Q: What does ML-r2SCAN+U shifted to the HSE06 gap give for CaFe4Sb2O12 (space group I4/m)?
A: The static electronic birefringence is 0.07.

Q: What does ML-r2SCAN shifted to the HSE06 gap give for Ir1 La1 Li3 Rh3 S9 (space group No. 4)?
A: The static electronic birefringence is 0.19.

Task: estimate the ML-r2SCAN shifted to the HSE06 gap result for SrSb2S4 (space group Pbcm).
Answer: static electronic birefringence 0.3

Task: estimate the ML-r2SCAN+rVV10 shifted to the HSE06 gap result for Ga5 Rb7 S10 (space group No. 20).
Answer: static electronic birefringence 0.03